Machine-learning estimates

Q: What does ML-DFT (r2SCAN) give for hexagonal AlMgNd3S7 (P63, no. 173)?
A: The electron effective mass is 1.13 m_0.

Task: estimate the ML-r2SCAN+rVV10 result for Li2Ce4Tl2TeS7 (Cmcm).
Answer: electron effective mass 2.33 m_0

Q: What does ML-r2SCAN+U give for monoclinic V2MgNa3O6 (C2, no. 5)?
A: The electron effective mass is 7.3 m_0.

Task: estimate the ML-r2SCAN+U result for triclinic InTi4CdO7 (P1, no. 1).
Answer: electron effective mass 1.67 m_0

Task: estimate the ML-r2SCAN+rVV10 result for triclinic As4Se5ClF9 (P-1, no. 2).
Answer: electron effective mass 2.09 m_0

Task: estimate the ML-r2SCAN+rVV10 result for monoclinic C7Cl6N2Se (P21/m, no. 11).
Answer: electron effective mass 3.5 m_0

Q: What does ML-r2SCAN+rVV10 give for C6H8N12Zn (P-1)?
A: The electron effective mass is 8.6 m_0.

Q: What does ML-DFT (r2SCAN) give for monoclinic Hf2ScLi4N5 (P21/m, no. 11)?
A: The electron effective mass is 0.57 m_0.

Q: What does ML-r2SCAN+rVV10, without spin-orbit coupling, over all directions give for HgAl2S4 (I-4)?
A: The electron effective mass is 0.30 m_0.

Q: What does ML-DFT (r2SCAN) give for NaB3O5 (P1)?
A: The electron effective mass is 0.65 m_0.

Q: What does ML-r2SCAN+U give for cubic SiNi8B14At2O30 (F-43c, no. 219)?
A: The electron effective mass is 21.9 m_0.

Q: What does ML-DFT (r2SCAN) give for rhombohedral ZrHf15Y16O56 (R-3m, no. 166)?
A: The electron effective mass is 1.00 m_0.

Task: estimate the ML-DFT (r2SCAN) result for monoclinic BeAg2F6 (P2/c, no. 13).
Answer: electron effective mass 8.6 m_0

Task: estimate the ML-DFT (r2SCAN) result for orthorhombic ULa2Se6 (Immm, no. 71).
Answer: electron effective mass 3.8 m_0

Task: estimate the ML-DFT (r2SCAN) result for orthorhombic Cs2GeAs2 (Ibam, no. 72).
Answer: electron effective mass 1.27 m_0

Task: estimate the ML-r2SCAN+U result for orthorhombic NbCoSr4O8 (Cmmm, no. 65).
Answer: electron effective mass 0.94 m_0

Q: What does ML-r2SCAN+U give for tetragonal MoFe3VAc4O14 (P4/mmm, no. 123)?
A: The electron effective mass is 3.2 m_0.

Task: estimate the ML-DFT (r2SCAN) result for Rb2VCuTePb7O17 (P-1).
Answer: electron effective mass 5.5 m_0

Task: estimate the ML-DFT (r2SCAN) result for MnAgSbO3 (P21/m).
Answer: electron effective mass 0.70 m_0

Task: estimate the ML-r2SCAN+rVV10 result for Ac3Al2SnI14Br3 (C2).
Answer: electron effective mass 1.59 m_0

Task: estimate the ML-r2SCAN+rVV10 result for tetragonal phosphorus(V) oxide (P2O5) (I-4m2, no. 119).
Answer: electron effective mass 0.56 m_0

Task: estimate the ML-r2SCAN+rVV10 result for La3BiTe6 (Cmc21).
Answer: electron effective mass 0.72 m_0

Q: What does ML-DFT (r2SCAN) give for trigonal FrSbS2O8 (P-3, no. 147)?
A: The electron effective mass is 2.37 m_0.

Q: What does ML-r2SCAN+rVV10 give for trigonal ScZnRbCl6 (P-31c, no. 163)?
A: The electron effective mass is 11.5 m_0.

Q: What does ML-r2SCAN+rVV10 give for monoclinic C10H18Cl2O2 (P21, no. 4)?
A: The electron effective mass is 4.2 m_0.

Task: estimate the ML-DFT (r2SCAN) result for triclinic Hg3YLi2KP10 (P-1, no. 2).
Answer: electron effective mass 0.46 m_0

Q: What does ML-r2SCAN+rVV10 give for Cs2CdI4 (Pnma)?
A: The electron effective mass is 0.46 m_0.

Task: estimate the ML-r2SCAN+rVV10 result for triclinic C16H13F6Mn5Se (P1, no. 1).
Answer: electron effective mass 6.1 m_0

Task: estimate the ML-r2SCAN+rVV10 result for rhombohedral Li2SbAsO6 (R3, no. 146).
Answer: electron effective mass 0.52 m_0

Task: estimate the ML-r2SCAN+rVV10 result for monoclinic GaLi11Sr2P6 (C2/c, no. 15).
Answer: electron effective mass 0.55 m_0

Task: estimate the ML-DFT (r2SCAN) result for rhombohedral Li3N12H12Cl (R-3m, no. 166).
Answer: electron effective mass 1.54 m_0

Q: What does ML-DFT (r2SCAN) give for RbAsP2O8 (P-3)?
A: The electron effective mass is 1.45 m_0.